Task: estimate the ML-r2SCAN+rVV10 result for Ge4SSe3 in Pm.
Answer: Debye temperature 244 K

Q: What does ML-r2SCAN give for Y2RuSi4Ge2 in I4/mmm?
A: The reflectance (450 nm) is 51 %.

Task: estimate the ML-r2SCAN result for LiMg4Sb3 in P4/mmm.
Answer: r2SCAN gap without the coupling 0.7 eV

Q: What does ML-r2SCAN+U give for Ba3GeSn2O9 in I-4m2 (at 300 K)?
A: The heat capacity weighted anharmonic linewidth percent of frequency is 2.5.

Task: estimate the ML-r2SCAN+rVV10 result for Cs2MnSiSe4 in Fddd.
Answer: vibrational free energy (100 K) 17 meV/atom

Q: What does ML-r2SCAN give for La5Mg4Al in P4/mmm?
A: The longitudinal sound speed is 3.8 km/s.

Task: estimate the ML-r2SCAN+U result for RaBaCu2O4 in P2_1/c.
Answer: largest atomic moment 0.6 μB

Q: What does ML-r2SCAN give for CaNiZn in Pnma?
A: The interband ε2 (5 eV) is 3.0.

Q: What does ML-r2SCAN give for PtMgSi2 in R3m?
A: The reflectance (450 nm) is 42 %.

Q: What does ML-r2SCAN+rVV10 with HSE06 band edges give for I-42d CuInSe2(110) on F-43m ZnTe(100)?
A: The conduction offset (film less substrate) is -1.4 eV.

Q: What does ML-r2SCAN give for Zr4AlInN6 in I4mm?
A: The universal anisotropy index is 0.9.

Task: estimate the ML-r2SCAN result for Zr10In3B3N in P-62m.
Answer: elastic constant (C11) 238 GPa

Q: What does ML-r2SCAN give for Y6MgNi2 in Immm?
A: The interband ε2 (1.5 eV) is 24.

Task: estimate the ML-r2SCAN+rVV10 result for Cu2BeSnTe2Se2 in Fmm2 (at 300 K).
Answer: four phonon percent of heat carrying phonons scattering 15

Q: What does ML-r2SCAN give for Sr2Ir3PtGa4 in P-4m2?
A: The states at Fermi level with spin-orbit coupling is 0.36 per eV per atom.

Task: estimate the ML-r2SCAN with spin–orbit coupling result for Rb2KScAs2 in Ibam.
Answer: conduction spin splitting coefficient α 0.000 eV Å

Q: What does ML-r2SCAN shifted to the HSE06 gap give for Ra4La3DyF20 in P-4m2?
A: The efficiency of an ideal solar cell 0.5 μm thick by direct absorption is 0 %.

Q: What does ML-r2SCAN give for Ca4PtGa12 in Im-3m?
A: The transverse sound speed is 2.6 km/s.

Q: What does ML-r2SCAN give for Tc2Ni3Hg2As5 in P4/mmm?
A: The width of hyperbolic range is 0.00 eV.

Q: What does ML-r2SCAN give for SrW5Si3 in P2_1/m?
A: The elastic constant (C13) is 103 GPa.

Task: estimate the ML-r2SCAN with spin–orbit coupling result for Ag5Cl2F3 in C2/m.
Answer: valence spin splitting 0.0 meV

Task: estimate the ML-r2SCAN result for Sc3BY4 in Pmma.
Answer: states at the Fermi level 0.8 per eV per atom

Task: estimate the ML-DD-r2SCANH with spin-orbit coupling result for Mn2GeS4 in Pnma.
Answer: excess of the least direct gap over the band gap by DD-r2SCANH 0.03 eV

Task: estimate the ML-r2SCAN+rVV10 result for Mg2AlIn3Se8 in Pnma.
Answer: cohesive energy 3.6 eV/atom